Values estimated by a neural network for known or invented materials

At the ML-r2SCAN with HSE06 band edges level, a substitutional scandium impurity at the hafnium site in SrHfS3 (Pnma, #62) (optimal growth conditions for forming the defect) (remark: further charges may be stable) shows an energy of defect formation with the Fermi level at the gap centre of 0.3 eV.